ML estimates for known or invented materials (not calculations).

Crystal, Space group, System, Method, Remark, Result
cubic Cr₄Se₈Si, "F4̄3m, No. 216", (111) facet, ML-RPBE, -, adsorption energy of CO by RPBE -0.8 eV
orthorhombic Co₃RhSc₄, "Pmmm, No. 47", -, ML-PBEsol with spin–orbit coupling, -, resistivity at 300 K 8 μΩ cm
CaB4S7, Pmn21, -, ML-r²SCAN, -, formation energy -0.8 eV/atom
La2CuZnAs2O2, P-4m2, -, ML-r²SCAN, -, formation energy -2.0 eV/atom
body-centered cubic tungsten, -, dilute limit of Mg doping, ML-r²SCAN, -, heat of solution from its element 1.3 eV
trigonal NaO₈Os₂Rb₃, "P3̄m1, No. 164", -, ML-r²SCAN, -, electron effective mass 10 m_e
"Si₀.₁₂₅Ge₀.₈₇₅–tin heterointerface, coherently strained to (001)-oriented InP", -, -, ML-HSE06 with spin–orbit coupling, this method failed a lab check, electron barrier from the first layer into the second 0.4 eV
monoclinic Ga₆O₁₄Sr₅, "P2₁/c, No. 14", Ga_Sr, ML-r2SCAN with HSE06 band edges, further charges may be stable, transition level above valence band (0/-1) 3.2 eV
orthorhombic Pu₃S₄Sn, "Cmmm, No. 65", (110) facet, ML-r²SCAN, -, surface energy 0.7 J/m2
"In₀.₂₅Al₀.₇₅Sb–indium antimonide heterointerface, coherently strained to (001)-oriented InAs", -, -, ML-HSE06 with spin–orbit coupling, this method failed a lab check, electron barrier from the first layer into the second -0.6 eV
monoclinic AgBiCsRb, "P2₁/m, No. 11", -, ML-r2SCAN and r2SCAN+rVV10, -, electronic permittivity 7.2
scheelite-type hafnium germanate (112)/zinc(0001) interface, -, -, ML-r2SCAN+rVV10, this method failed a lab check, work of separation 1.2 J/m²
monoclinic Be₃SeTe₂, "P2₁, No. 4", (201̄) facet, ML-r²SCAN, -, ionization potential 5.8 eV
niobium(110)/ML palladium disulfide, -, -, ML-r2SCAN+rVV10, -, unrelaxed work of separation 6.2 J/m²
rhombohedral O₈P₂Ra₃, "R3̄m, No. 166", -, ML-r²SCAN, -, electronic permittivity 3.1
AgCuPO4, Cc, "(100) surface, from the bulk band edges", ML-r2SCAN+U, -, ionization potential 6.5 eV